compound & space group & theory & result \\
\hline
Ag1 Ni1 S4 Si1 Zn1 & Pc & ML-DD-r²SCANH with spin-orbit coupling & excess of the smallest direct bandgap over the fundamental bandgap at the DD-r2SCANH level 0.059 eV \\
YAuPd2 & I4/mmm & ML-r2SCAN & elastic modulus c$_{13}$ 104 GPa \\